Machine-learning estimates, not calculations

estimated HSE06 predicts that W_int carrying total charge +2 in Ga2O3 (β-phase) has a migration enthalpy of 1.32 eV.
surrogate HSE06 predicts that the +5 state of As on interstitial sites in BeO (wurtzite) has a migration barrier of 3.43 eV.